{"formula": "Pt8Ga2Si", "sg": "C2/m", "xc": "ML-r²SCAN", "shear modulus μ [GPa]": 46.6}
{"formula": "CdGa4As4S", "sg": "R3m", "case": "S vacancy", "xc": "ML-r2SCAN with HSE06 band edges", "remark": "further charges may be stable", "transition level ε(0/1−) measured from the VBM [eV]": 1.12}